Neural-network predictions for materials that may not exist (not simulated directly)

ML-r²SCAN shifted to the HSE06 gap gives Ra3TeO4Br2 (P-1, #2) an α at 589 nm (direct transitions only) of 0.0 per μm.

ML-r²SCAN shifted to the HSE06 gap predicts that Ca7(HAsO4)4(AsO4)2 (P-1) has an α at 589 nm (direct transitions only) of 0.0 per μm.

ML-r²SCAN+rVV10 shifted to the HSE06 gap gives N8H12I2 (C2/c) an α at 589 nm (direct transitions only) of 0.0 per μm.

ML-r²SCAN shifted to the HSE06 gap gives Fr3WH8 (I-42m, #121) an α at 589 nm (direct transitions only) of 0.0 per μm.

ML-r²SCAN shifted to the HSE06 gap gives LaAgSeS (R-3m) an α at 589 nm (direct transitions only) of 0.0 per μm.

ML-r²SCAN+rVV10 shifted to the HSE06 gap predicts that Ag3CuSb4Te8 (P-4, #81) has an α at 589 nm (direct transitions only) of 71.2 per μm.

ML-r²SCAN+U shifted to the HSE06 gap predicts that Ra2Mg2TiV2O9 (Cmc21, #36) has an α at 589 nm (direct transitions only) of 0.0 per μm.

ML-r²SCAN shifted to the HSE06 gap gives K3YbV2O8 (P-3m1, #164) an α at 589 nm (direct transitions only) of 0.0 per μm.

ML-r²SCAN+rVV10 shifted to the HSE06 gap predicts that ordered CdTe0.5S0.5 (I-42d, #122) has an α at 589 nm (direct transitions only) of 3.7 per μm.

ML-r²SCAN+rVV10 shifted to the HSE06 gap predicts that NF3BF3 (Cmc21, #36) has an α at 589 nm (direct transitions only) of 0.0 per μm.

ML-r²SCAN shifted to the HSE06 gap gives CuZn(TeO4)2 (P21/c, #14) an α at 589 nm (direct transitions only) of 0.0 per μm.

ML-r²SCAN shifted to the HSE06 gap predicts that Cd2Au2S3 (F222, #22) has an α at 589 nm (direct transitions only) of 0.1 per μm.

ML-r²SCAN shifted to the HSE06 gap predicts that Ba6Ca3Sb2P4 (P2/c) has an α at 589 nm (direct transitions only) of 11.2 per μm.

ML-r²SCAN+rVV10 shifted to the HSE06 gap predicts that TlAuCl2 (R-3m, #166) has an α at 589 nm (direct transitions only) of 0.0 per μm.

ML-r²SCAN shifted to the HSE06 gap + spin-orbit coupling predicts that SnYInCl6 (P-31c, #163) has an α at 589 nm (direct transitions only) of 0.0 per μm.

ML-r²SCAN shifted to the HSE06 gap predicts that ScIn2CrS6 (R3, #146) has an α at 589 nm (direct transitions only) of 0.0 per μm.